Surrogate-model predictions

crystal	symmetry	system	theory	remark	result
NbGa3 on GaN(000-1)	-	-	ML-r²SCAN with HSE06 band edges	this method failed a lab check	electron Schottky barrier 0.23 eV
monoclinic Ba2Ir2Ga(31-1) surface	C2/c	-	an ML model of the study of adsorption in HSE06 (starting from r²SCAN's structures)	-	H adsorption energy (HSE06) -0.96 eV
Zr2N2Se	P63/mmc	Sb on Zr's site, in the growth that favours it most	ML-r²SCAN with HSE06 band edges	further charges may be stable	formation energy (E_F = E_g/2) 2.26 eV
Zn0.3125Cd0.6875Se/In0.5625Al0.375Ga0.0625As0.625P0.375 on Zn0.375Cd0.625Se(001)	-	-	ML-HSE06 + SOC	this method failed a lab check	conduction band lineup (In0.5625Al0.375Ga0.0625As0.625P0.375 measured from Zn0.3125Cd0.6875Se) 0.40 eV